Please note that all values here are machine-learned estimates of the indicated method's results, not actual calculations or measurements. Some random noise has been added.

For the capture energy (drop in energy on adding one neutral interstitial to the neutral cluster) of interstitial Nb bound to a monovacancy with one Be substituted in its first shell in Ge (Fd-3m), ML-predicted HSE06 yields 2.97 eV.
We consider the O interstitial bound to the vacancy-centred Si2V cluster in germanium, for which the ML-predicted HSE06 interstitial binding energy (relative to the existing neutral cluster and a distant neutral interstitial, positive if bound) is 3.8 eV.
System: a single F interstitial with Na at a site normally held by Ge as its nearest neighbour in Ge; functional: ML-predicted HSE06; pairing energy (isolated neutral defects minus neutral pair, positive if bound): 1.9 eV.
ML-predicted HSE06 puts the pair binding energy (neutral charge states, negative if unbound) for H substituting for Ge adjacent to the P_Si substitutional defect in SiGe, ordered as zinc blende (the real alloy is random) at 1.6 eV.
For C substituting for Si and substitutional Cd in adjacent positions in the silicon lattice, the neutral complex binding energy at the ML-predicted HSE06 level of theory is 0.5 eV.
In the case of the nearest-neighbour pair of an interstitial Nb atom and Y occupying one Ge site in SiGe, ordered as zinc blende (the real alloy is random), the defect binding energy (pair and separate parts all uncharged, positive means bound) from ML-predicted HSE06 is 1.9 eV.
The short answer is that the ML-predicted HSE06 cluster binding energy (isolated neutral vacancy and dopants minus the neutral cluster) for the dopant-decorated vacancy GaS2V in germanium is 5.32 eV.
The stepwise interstitial binding energy for the O interstitial added to a dopant-vacancy complex of composition In3V in silicon (remark: all defects neutral), according to ML-predicted HSE06, is about 1.9 eV.
Here the neutral binding energy (referenced to the two isolated neutral defects, positive if pairing is favoured) for substitutional Bi on the Si site adjacent to one Li atom in an interstitial position in Si is given by ML-predicted HSE06 as -0.13 eV.
Turning to the P3SV complex in germanium, the ML-predicted HSE06 total neutral-cluster binding energy amounts to about 6.48 eV.
ML-predicted HSE06 neutral-pair binding energy for the 1NN complex of O occupying one Si site with an interstitial Nb atom in Si: about 2.2 eV.
Applied to an extra B atom between lattice sites next to interstitial Co in Ge (remark: all defects neutral), ML-predicted HSE06 gives the defect-pair binding energy as 2.3 eV.
We consider the S-on-Ge substitution with interstitial Ag as its nearest neighbour in germanium (remark: all defects neutral), for which the ML-predicted HSE06 binding energy is 1.4 eV.
The short answer is that the ML-predicted HSE06 binding energy (cost of moving the two defects far apart, all species neutral) for Ge with the Al-on-Ge substitution sitting right next to substitutional Ta on the Ge site is about 0.1 eV.
